compound & symmetry & functional & surface energy [J m-2] \\
\hline
monoclinic Sr₃CuP₂Rh₁₄ (011) & Pm, monoclinic & ML-DFT (r2SCAN) & 1.61 \\